crystal, functional, unrelaxed work of separation [J/m²]
monolayer PdS2 on Mo(111), ML-r2SCAN+rVV10, 5.3
α-In2Se3 monolayer (octahedral In down)/As(01-12), ML-r2SCAN+rVV10, 0.4
phosphorene monolayer/Ti(0001), ML-r2SCAN+rVV10, 5.8
monolayer HfS2 on Ta(100), ML-r2SCAN+rVV10, 2.9
GeS monolayer/Al(100), ML-r2SCAN+rVV10, 0.6
PdS2 monolayer/Ir(111), ML-r2SCAN+rVV10, 1.9
GeS monolayer/IrO2(110), ML-r2SCAN+rVV10, 2.8
PtS2 monolayer/NiAl(110), ML-r2SCAN+rVV10, 1.4
SnSe monolayer/Ta(111), ML-r2SCAN+rVV10, 4.9
monolayer ZrSe3 on VN(100), ML-r2SCAN+rVV10, 1.0
WS2 monolayer/Mg(0001), ML-r2SCAN+rVV10, 0.5
monolayer SnS2 on In(101), ML-r2SCAN+rVV10, 0.6